Machine-learning estimates for real and hypothetical materials

Calculations on Fm-3m Pd(111) on P-43m Cu3TaSe4(110) with ML-r2SCAN+rVV10 with HSE06 band edges (remark: this method failed a lab check) yield an n-type barrier height of 1.3 eV.